crystal & space group & case & theory & remark & result \\
\hline
RuB2 in contact with α-Ga2O3 (0001) & - & - & ML-r²SCAN with HSE06 band edges & this method failed a lab check & E_c − E_F at the interface 0.52 eV \\
(1 1 0)-oriented HeLu2Hf2O7 surface & Fd-3m & - & an ML model of the study of adsorption in HSE06+D4 (starting from r²SCAN's structures) & - & E_ads of CO (HSE06+D4) -1.26 eV \\
ZnVAsO6 & P-31c & - & ML-r²SCAN & - & estimated band gap 1.65 eV \\
(10-17)-oriented Mg5C4O surface & R-3m & - & ML-r²SCAN & - & surface formation energy 1.17 J/m² \\
In6S7 & R-3m & - & ML-r²SCAN and r²SCAN+rVV10 & - & electronic dielectric constant 8.5 \\
La3Sb4 & I-43d & - & ML-r²SCAN, quasi-harmonic to first order & - & direction-averaged linear expansion coefficient α_L(300 K) computed with the r2SCAN functional 13.8 ppm/°C \\
Dy2MoO6 & Cmc21 & Zr on O's site & ML-HSE & further charges may be stable; 4f levels left out & (+1/0) level relative to the valence band maximum 3.35 eV \\
Na3P & Pmmn & - & ML-r²SCAN & - & average electron effective mass 0.150 mₑ \\
Sr2Mn4BeF16 & P-1 & - & ML-r²SCAN+U & - & average electron effective mass 9.3 mₑ \\
SbPd2Rh3 & P6/mmm & (11-20) surface & ML-GGA-PBEsol & - & WF 4.82 eV \\
Li2SnO3 & P3112 & - & ML-r²SCAN & - & shear modulus G 62 GPa \\
KCl (100) grown on Ba4Sb2O (001), fit 2 & - & - & ML-r²SCAN+rVV10 with HSE06 band edges & - & barrier height for holes going from KCl to Ba4Sb2O -4.52 eV \\